- C11H12ClN3Se2 [P1]: ML-r²SCAN+rVV10 hole eff. mass 7 m0
- Li9Al10O19 [Pc]: ML-DFT-r2SCAN hole eff. mass 6 m0
- Ba₂Cu₃TaTe₆ [C222, no. 21]: ML-DFT-r2SCAN hole eff. mass 0.6 m0
- LiCr(ClO₄)F [P1̄, no. 2]: ML-r²SCAN+U hole eff. mass 9 m0